{"compound": "Pa4CBr6", "space_group": "Pbam", "method": "ML-DFT-HSE06", "predicted bandgap energy [eV]": 0.00}
{"compound": "CrTiVO6", "space_group": "Pc", "method": "ML-DFT-HSE06", "predicted bandgap energy [eV]": 2.11}
{"compound": "hexagonal calcium indium telluride (CaInTe)", "space_group": "P63mc", "method": "ML-DFT-HSE06", "predicted bandgap energy [eV]": 0.00}
{"compound": "tetragonal thallous perchlorate (TlClO4)", "space_group": "I41/a", "method": "ML-DFT-HSE06", "predicted bandgap energy [eV]": 5.69}